# Predictions of a model fitted to DFT for real and hypothetical materials (not first-principles results)

## ZnCuCrGeO4 (I-4)
ML-r²SCAN+rVV10 results
formation energy: -1.46 eV atom⁻¹